Rough figures, taken from calculations and perturbed at random.

This section concerns a silicon–magnesium defect pair (SiZn–MgZn) in O1 Zn1, whose energy of the lowest-lying structure found with net charge +2 and pair distance 4.56 Å, referenced to the closest pair in approximate r2SCAN is about -0.11 eV.
Approximate HSE06 highest solute-jump saddle-point energy E_sp for Ga migration by the vacancy mechanism in La2O3 (P-3m1, hexagonal, on La's site, paired with a vacancy of La, charge -3): 1.17 eV.
This section concerns Co migration by the interstitial mechanism in AlAs (F-43m, zinc-blende, charge +1, unpaired electrons: 2), whose 3D migration barrier in approximate HSE06 is 0.53 eV.
Estimated ideal work of separation for trigonal Pr2O2Se(01-11) with a cubic BAs(110) overlayer (approximate r2SCAN+rVV10): 0.21 J m⁻².
For a system consisting of In_Al or In_Ga at the Al0.25Ga0.75N/GaN(0001) interface (2.85 x 10^14 cm^-2), the approximate HSE06 ΔE_seg (GaN bulk → interface) is -0.04 eV.
The approximate r2SCAN number for the interfacial segregation energy (Si bulk reference) of Li as an interstitial at the interface of Si0.5Ge0.5 on Si(001) (1.69×10¹⁴ per cm²) (remark: the alloy is an ordered stand-in) is about -0.06 eV.
According to approximate PBE0, the binding energy of the complex (Ge(Zr)⁰ + Si(Zr)⁰ ⇌ (Ge(Zr)-Si(Zr))⁰, positive = bound) for a silicon–germanium defect pair (SiZr–GeZr) in baddeleyite (ZrO2) equals about 0.11 eV.
When Al3Mn on amorphous SiO2 (remark: a learned potential made the glass) is treated with approximate r2SCAN, the rigid work of separation is 0.02 J m⁻².
According to approximate HSE06, the energy barrier for migration within the (0 0 1) plane for nickel hopping between interstitial positions in bulk 2H-MoS2 (charge state 0) equals about 1.56 eV.
Result for a titanium–phosphorus defect pair (TiSi–PC) in 4H-SiC, approximate HSE06 level, binding energy of the complex (neutral defects, positive = bound): about 1.0 eV.
If you need the migration barrier along [0 0 1] for Sb migration by the interstitial mechanism in SnO2 (P42/mnm, rutile, charge +5) (remark: In r2SCAN a form with the displaced host atom further from the guest, or the host further rearranged, lies up to 0.4 eV below the lowest compact form), approximate r2SCAN gives about 2.02 eV.
With approximate HSE06, the binding energy of the complex (neutral defects, positive = bound) for a gallium–boron defect pair (GaSi–BSi) in Si is 0.32 eV.
When Sn in a void of the film (site 2, with 2 Ti and 7 Si as neighbours) at a contact of amorphous Ti0.50Si0.50 on Si, sample 25 is treated with approximate r2SCAN (VASP, relaxed, spin orbit: False), the energy change on segregation from the bulk is about 0.4 eV.
The per-defect segregation energy for a Σ3(112) tungsten grain boundary modeled in a 2-fold supercell with an interstitial carbon impurity at site 1, according to approximate LDA (VASP, on a learned potential's structure), is about -1.04 eV.
